Calculated results with some random noise added

We ran approximate HSE06 on a vacancy on the O sublattice adjacent to Ti occupying one Hf site in HfO2 in Pca21 and found that its charge transition level (-1/-2) below the conduction band minimum is 1.12 eV.